Surrogate-model predictions

Compound  Method  Remark  Result
nickel monoaluminide (110)/yttrium hexaboride (111)  surrogate r²SCAN+rVV10  -  interface separation energy 2.09 J/m2
Cmc21 Si2N2O(110) on P4/nmm Ba2OTe(001)  surrogate r²SCAN+rVV10  -  interface separation energy 1.73 J/m2
YRh2(110)/YMg(100)  surrogate r²SCAN+rVV10  -  interface separation energy 3.82 J/m2
scandium dodecaboride (110)/titanium disilicide (021) (Cmcm)  surrogate r²SCAN+rVV10  -  interface separation energy 2.87 J/m2
Pm-3m LaSn3(100) on I41/amd Mo2N(001)  surrogate r²SCAN+rVV10  -  interface separation energy 2.17 J/m2
dicalcium aluminate (010)/NiSi3P4(102)  surrogate r²SCAN+rVV10  -  interface separation energy 1.61 J/m2
aluminum(111)/thorium mononitride (100)  surrogate r²SCAN+rVV10  -  interface separation energy 1.82 J/m2
P42/mnm GeO2(110) on P4/nmm AcOCl(001)  surrogate r²SCAN+rVV10  -  interface separation energy 0.65 J/m2
NbGa3(101)/nickel germanide (101)  surrogate r²SCAN+rVV10  -  interface separation energy 2.92 J/m2
YbIn(110)/nickel monosilicide (111)  surrogate r²SCAN+rVV10  -  interface separation energy 2.71 J/m2
silicon carbide (110) (F-43m)/cubic carbon(111)  surrogate r²SCAN+rVV10  -  interface separation energy 5.92 J/m2
Pm-3m ErMg(100) on R-3m B6O(10-11)  surrogate r²SCAN+rVV10  this method failed a lab check: work of separation  interface separation energy 3.97 J/m2
Im-3m Ta(100) on I41/amd TbVO4(110)  surrogate r²SCAN+rVV10  this method failed a lab check: work of separation  interface separation energy 2.45 J/m2
PdCoO2(0001)/calcium sulfide (100)  surrogate r²SCAN+rVV10  this method failed a lab check: work of separation  interface separation energy 1.99 J/m2
Ag2BaGeS4(110)/AgScSe2(10-12)  surrogate r²SCAN+rVV10  -  interface separation energy 0.87 J/m2
chrome carbide (001)/LaRu2(110)  surrogate r²SCAN+rVV10  -  interface separation energy 4.32 J/m2
Hf3AlN(001)/nickel diantimonide (010)  surrogate r²SCAN+rVV10  -  interface separation energy 2 J/m2
LuPd(111)/xenon(111)  surrogate r²SCAN+rVV10  this method failed a lab check: work of separation  interface separation energy 0.24 J/m2
dimolybdenum nitride (001)/copper tantalum telluride (100)  surrogate r²SCAN+rVV10  this method failed a lab check: work of separation  interface separation energy 1.42 J/m2
Ru(0001) on ZnF2(110) (rutile structure)  surrogate r²SCAN+rVV10  this method failed a lab check: a work of adhesion's change between two substrates  work of interfacial separation per unit area 0.93 J/m2
niobium phosphide (001)/holmium(0001)  surrogate r²SCAN+rVV10  -  interface separation energy 3.7 J/m2
I4/mmm Gd2BiO2(001) on R-3m CaUO4(01-12)  surrogate r²SCAN+rVV10  this method failed a lab check: work of separation  interface separation energy 2.73 J/m2
copper cadmium tin sulfide (001)/silicon disulfide (110)  surrogate r²SCAN+rVV10  -  interface separation energy 0.19 J/m2
Hf2Ge(211)/yttrium dihydride (110)  surrogate r²SCAN+rVV10  -  interface separation energy 1.82 J/m2